Predictions of a model fitted to DFT for real and hypothetical materials (not first-principles results).

formula	symmetry	functional	result
TlAu3S2	P-3m1	ML-r2SCAN	ion-clamped dielectric constant 8
SbSeO5	P1	ML-r2SCAN	ion-clamped dielectric constant 3.7
AlNa₅O₄	Pmmn	ML-r2SCAN	high-frequency dielectric constant ε∞ (r2SCAN) 2.5
Fe₂TiZrOF₉	Pmmn	ML-HSE06	ion-clamped dielectric constant 2.6
V₄In₃GdO₁₆	C222	ML-HSE06	ion-clamped dielectric constant 3.9
Sc5GaGe6N14	Pbca	ML-HSE06	ion-clamped dielectric constant 5.8
FeLiF₆	R3̄	ML-r²SCAN and HSE06	ion-clamped dielectric constant 2.6
Zn₄V₁₂Mg₅O₃₀	P4̄c2	ML-r2SCAN	high-frequency dielectric constant ε∞ (r2SCAN) 5.5
Ga₃GeCN₃	Pm	ML-HSE06	ion-clamped dielectric constant 5.6
Rb2Cr2O7	P21/c	ML-r2SCAN	ion-clamped dielectric constant 2.8
TaGeO₅	C2/c	ML-HSE06	ion-clamped dielectric constant 3.8
SnGe₄Bi₂SbAs₇O₃₃	P1̄	ML-r2SCAN	ion-clamped dielectric constant 3.8
CuFrO₂	Cmcm	ML-HSE06	ion-clamped dielectric constant 3.5
In₂Ta₂BaAs₂O₁₂	P2₁	ML-HSE06	ion-clamped dielectric constant 3.9
TiZrSr₂S₆	Cm	ML-r2SCAN	high-frequency dielectric constant ε∞ (r2SCAN) 9
Al₂Cd₃Si₃O₁₂ garnet	-	ML-r2SCAN	ion-clamped dielectric constant 3.4
HgCs₂S	Fm3̄m	ML-HSE06	ion-clamped dielectric constant 4.7
InF₃	P4₃2₁2	ML-HSE06	ion-clamped dielectric constant 2.2
Zn₂HgMg₂Te₅	I4̄m2	ML-r2SCAN	high-frequency dielectric constant ε∞ (r2SCAN) 7.2
InTaO4	Cmcm	ML-r2SCAN	ion-clamped dielectric constant 3.7
CdTlCsSe₂	C2/m	ML-r²SCAN and r²SCAN+rVV10	ion-clamped dielectric constant 5.6
Si₁₃As₉	P2/m	ML-r2SCAN	ion-clamped dielectric constant 9
PdRb₂Br₄	P4/mmm	ML-HSE06	ion-clamped dielectric constant 2.9
ordered BaTe₀.₇₅Se₀.₂₅	Pmmm	ML-r2SCAN	high-frequency dielectric constant ε∞ (r2SCAN) 5.2